Machine-learning estimates, not calculations

With ML-predicted HSE06, we obtain for Br in place of one O atom next to F substituting for O in rutile GeO2 a binding energy of the neutral pair of 0.08 eV. With ML-estimated r2SCAN, we obtain for the +3 state of Mn interstitial in GaP in F-43m (zinc-blende) a diffusion barrier of 1.15 eV. Calculations on a nearest-neighbor pair of interstitial nickel and a beryllium atom at an interstitial site in silicon with surrogate HSE06 yield a charge-conserving binding energy for Be_i(0) + Ni_i(0) → Be_i–Ni_i(0) of 0.41 eV. Calculations on the nearest-neighbour configuration of F on the O sublattice and an extra Cl atom between lattice sites in α-Al2O3 with ML-HSE06 (remark: shallow levels aren't counted) yield a thermodynamic charge transition level (0/-2) from the valence band of 7.59 eV. Calculations on Cu atom at an interstitial site [-1] in BeO in P63mc (wurtzite) with surrogate r2SCAN yield a migration barrier of 0.72 eV. Calculations on S at a N site paired with interstitial Na in BN in F-43m with ML-HSE06 yield a binding energy, neutral complex from neutral partners of 0.72 eV. With surrogate HSE06, we obtain for substitutional Se on the O sublattice next to a Co atom at an interstitial site in monoclinic ZrO2 (remark: shallow levels aren't counted) a transition level above valence band (+3/+2) of 1.37 eV. With ML-r2SCAN, we obtain for the +1 state of the H_Si–V_Si complex in SiC (4H) a rate-limiting migration barrier of 3.7 eV.